This document contains no calculations or measurements, only machine-learned estimates of what each named method would give. Some random noise has been added.

The binding energy Eb (neutral defects, > 0 is attractive) that surrogate HSE06 assigns to the Cu_Ge–Re_Ge center in Ge (germanium) is 0.6 eV.
Based on surrogate HSE06, the binding energy of the added interstitial for the Li_i defect attached to a monovacancy with four B substituted in its first shell in silicon (remark: all defects neutral) is estimated at about 1.9 eV.
In the case of interstitial boron at the interface of Si(001) with an overlayer of amorphous Hf₂La₂O₇ (remark: an idealized interface; a learned potential made the glass), the segregation energy per atom (most stable interface position minus a position inside the semiconductor) from surrogate r2SCAN is -2.1 eV.
[surrogate HSE06] The interstitial binding energy (relative to the existing neutral cluster and a distant neutral interstitial, positive if bound) for one tungsten atom in an interstitial position added to a monovacancy with four C substituted in its first shell in diamond-cubic germanium is 4.6 eV.
Estimated complex binding energy (neutral pair from neutral constituents, isolated defects minus complex) for the Y_{Ge}–Pt_{i} center in zinc-blende Si0.5Ge0.5 (ordered alloy) (surrogate HSE06): about 3.3 eV.
